# Predictions of a model fitted to DFT for possibly hypothetical materials (not simulated directly)

At the ML-DFT (r2SCAN) level, Mg2ZrSc2Au in P321 shows a transverse sound speed of 2.4 km/s.

At the ML-DFT (r2SCAN) level, LuCuSb in F-43m shows a transverse sound speed of 2.1 km/s.

At the ML-DFT (r2SCAN) level, Sr2AuNi2Si in Fmmm shows a transverse sound speed of 2.0 km/s.

At the ML-r²SCAN+rVV10 level, C12H8O14Ba2 in P-1 shows a transverse sound speed of 2.5 km/s.